Estimates for ideal, clean interfaces

[ML-r²SCAN+rVV10] film of TiO(20-1) (C2/m) on Yb(100) (Fm-3m): work of interfacial separation = 1.44 J/m2
[ML-r²SCAN+rVV10] I4/mmm NbPd3(101) on I-42m Cu2CdGeTe4(110) (remark: this method failed a lab check: work of separation): work of interfacial separation = 3.11 J/m2
[ML-r²SCAN+rVV10] film of NbSe2(0001) (P63/mmc) on MoN(10-10) (P63mc): work of interfacial separation = 1.28 J/m2
[ML-r²SCAN+rVV10] film of HoS(100) (Fm-3m) on LiGa(100) (Fd-3m): work of interfacial separation = 1.12 J/m2
[ML-r²SCAN+rVV10] film of Al2O3(100) (C2/m) on AlInN2(100) (Pmc21) [wurtzite (11-20)]: work of interfacial separation = 0.96 J/m2
[ML-r²SCAN+rVV10] film of CoPt(101) (P4/mmm) on BaZnOS(011) (Cmcm) (remark: this method failed a lab check: work of separation): work of interfacial separation = 1.27 J/m2
[ML-r²SCAN+rVV10] film of RhSi(100) (P213) on Zr(10-10) (P63/mmc): work of interfacial separation = 3.88 J/m2
[ML-r²SCAN+rVV10] film of DyCl3(021) (Cmcm) on MgPdF6(01-12) (R-3): work of interfacial separation = 0.25 J/m2